Estimates, from a fitted model

For each compound: ML-estimated dielectric constant ε_∞; ML-estimated heat of formation [eV/atom]; ML-estimated melting point [kelvins]; ML-estimated bulk modulus K [gigapascals]; ML-estimated highest phonon frequency [cm^-1]
Sb₂Te₂.₉₅O₀.₀₅: 48.3, -0.14, 840, 35.7, 188
LuZrO₃: 4.57, -3.70, 2500, 169, 669
Ca₅V₃O₁₄: 3.61, -2.99, 1700, 72, 914
In₂FeTe₄: 9.5, -0.33, 1000, 29.3, 201
Ca₄Ti₃O₁₀: 4.91, -3.43, 2100, 161, 801
In₀.₂₉Sn₀.₇₁Te: 35.1, -0.32, 910, 36.3, 60.7
Ba₇H₁₂Cl₂: 3.78, -0.98, 1200, 30.6, 1045
RbGa(MoO₄)₂: 3.18, -2.10, 1200, 28.2, 977